## FeN₂Sr (space group P2₁/c, No. 14), neutral N vacancy, nitrogen chemical potential at its upper limit
ML-r²SCAN results
E_form: 0.77 eV

## Hg₂InTi₂ (space group P4/m, No. 83), neutral Hg vacancy, mercury chemical potential at its upper limit
ML-r²SCAN results
E_form: 1.18 eV

## Ba₈In₂Sr (space group Imm2, No. 44), neutral Ba vacancy, barium chemical potential at its upper limit
ML-r²SCAN results
E_form: 0.69 eV

## BeSi₃Y₂ (space group P6/mmm, No. 191), neutral Be vacancy, beryllium chemical potential at its upper limit
ML-r²SCAN results
E_form: 1.09 eV

## LiNZn₂Zr₃ (space group Fd3̄m, No. 227), neutral N vacancy, nitrogen chemical potential at its upper limit
ML-r²SCAN results
E_form: 4.64 eV

## Sc₄SnTe₇ (space group Pmn2₁, No. 31), neutral Te vacancy, tellurium chemical potential at its upper limit
ML-r2SCAN+rVV10 results
E_form: 2.25 eV

## NiAsS (space group P213), neutral Ni vacancy, Ni-rich
ML-r²SCAN results
E_form: 1.58 eV

## CaNiSn3 (space group P312), neutral Ca vacancy, Ca-rich
ML-r²SCAN results
E_form: 2.47 eV

## C₂Ga₁₃ (space group R3̄m, No. 166), neutral Ga vacancy, gallium chemical potential at its upper limit
ML-r²SCAN results
E_form: 0.14 eV

## AlCa₂HfTi₂Zn (space group Imm2, No. 44), neutral Al vacancy, aluminum chemical potential at its upper limit
ML-r²SCAN results
E_form: 2.53 eV

## HfO₄Ti (space group P1̄, No. 2), neutral Hf vacancy, hafnium chemical potential at its upper limit
ML-r²SCAN results
E_form: 15.63 eV

## CuHg₂InS₄ (space group I4̄2m, No. 121), neutral S vacancy, sulfur chemical potential at its upper limit
ML-r2SCAN+rVV10 results
E_form: 1.60 eV

## AlPt2Cu (space group Pmmm), neutral Al vacancy, Al-rich
ML-r²SCAN results
E_form: 2.57 eV

## CaGe₂RhZn (space group I4̄m2, No. 119), neutral Ge vacancy, germanium chemical potential at its upper limit
ML-r²SCAN results
E_form: 1.63 eV

## AmLiMo₆O₈ (space group P1, No. 1), neutral O vacancy, oxygen chemical potential at its upper limit
ML-r²SCAN results
E_form: 4.80 eV

## Ag₂In₂S₅Zn (space group Cm, No. 8), neutral Ag vacancy, silver chemical potential at its upper limit
ML-r²SCAN results
E_form: 0.65 eV